Estimates, from a fitted model

For each compound: ML-estimated bulk modulus K [GPa]; ML-estimated Debye temperature [K]
Co2.1Al0.9O4: 220 600
Al₀.₈Co₆.₀₀₄Ni₀.₃₁₆W₀.₈₈: 220 471
AgYO₂: 120 304
As₂SnAg₃: 68 177
GaNdSe₂O: 72 258
Mo₃Sb₃.₉S₃.₁ [Im3̄m, #229]: 110 318
As₀.₀₈Pd₀.₉₂Te₂: 65 205
Cs6Na6SINO3: 22 169
Cu₀.₀₅Ag₀.₉₅ [Fm3̄m, #225]: 110 230
Ta₂Sc₄GeSb₂O₁₈: 200 538
Co₂Cd₃Se₂O₁₂: 90 329
Ti7Be4ZnO19: 170 654
Al₄Pt₅: 200 314
Br₃I: 9 111
Fe₂Ga₂SrS₆: 49 280
YSe₀.₈₅S₀.₁₅: 90 265
Dy6As: 50 188
Nd₂Mg₁.₂Pd₁.₈: 65 200
TiCoInC: 160 414
BaRuPtO6: 90 280
MnGeO₆K₆: 44 297
Sc₀.₂₂Zr₀.₅H₃.₇₈ [Pm3̄m, #221]: 54 531
PrAgSn: 66 252
Ni₂Sm₄Br₆O₅: 45 215
Co₁.₆Zn₂.₄O₅: 200 460
Ba0.81Sr0.19SnS3: 43 251
Zr₂SrCs₅F₁₅: 25 209
Nd2Se2O: 80 255
P4Rh: 150 531
Pb₀.₂₇Ge₀.₇₃: 59 230
CuCrPC₈O₈: 30 322
Fe(BO2)3: 180 842